Surrogate-model predictions

Formula & Symmetry & Case & Method & Remark & Result \\
\hline
diamond cubic Si & Fd$\bar{3}$m & silver at a substitutional site complexed with palladium at a substitutional site (Ag$_{\mathrm{Si}}$–Pd$_{\mathrm{Si}}$) & ML-HSE & shallow levels aren't counted & transition level above valence band (0/-1) 0.62 eV \\
Ga2O3 & C2/m & Pd migration by the interstitial mechanism, β-phase, charge +1 & ML-r²SCAN & - & migration barrier 0.24 eV \\
monoclinic HfO$_2$ & P2$_1$/c & indium-on-hafnium substitution complexed with an yttrium-on-hafnium substitution (In$_{\mathrm{Hf}}$–Y$_{\mathrm{Hf}}$) & ML-estimated HSE & - & binding energy (positive if they attract) (Fermi level at the conduction band's bottom) -0.15 eV \\
cubic BN & - & fluorine-on-nitrogen substitution complexed with a sulfur-on-nitrogen substitution (F$_{\mathrm{N}}$–S$_{\mathrm{N}}$) & ML-estimated HSE & - & binding energy (positive if they attract) (F_N(0) + S_N(+1) → F_N–S_N(+1)) 0.75 eV \\
rutile GeO$_2$ & P4$_2$/mnm & chlorine-on-oxygen substitution complexed with nitrogen in an interstitial position (Cl$_{\mathrm{O}}$–N$_{\mathrm{i}}$) & ML-HSE & shallow levels aren't counted & transition level above valence band (+1/0) 1.76 eV \\
GaAs & F-43m & Mn migration by the vacancy mechanism, zinc-blende, on Ga's site, paired with a vacancy of Ga, charge -1 & ML-predicted HSE & - & migration barrier 2.14 eV \\
beta-Si3N4 & P63/m & P on N's site next to a vacancy of N & estimated HSE & - & binding energy (positive if they attract) (between neutral defects) 0.96 eV \\
α-quartz SiO2 & P3221 & Lu on Si's site next to Mg on Si's site & ML-HSE & - & binding energy (positive if they attract) (Lu_Si(0) + Mg_Si(0) → Lu_Si–Mg_Si(0)) 3 eV \\